an ML model of a dielectric-dependent hybrid+SOC predicts that a PbGeO3/KTa0.25Nb0.75O3 heterostructure grown on Ba0.5Pb0.5Sn0.5Ti0.5O3(001) (remark: this method failed a lab check) has a VBM of the first layer relative to the second layer of 0.68 eV. an ML model of a dielectric-dependent hybrid+SOC predicts that β-AlIn0.25Ga0.75O3/β-AlGaO3 on β-Al0.75Ga1.25O3(001) (remark: this method failed a lab check) has a VBM of the first layer relative to the second layer of 0.03 eV.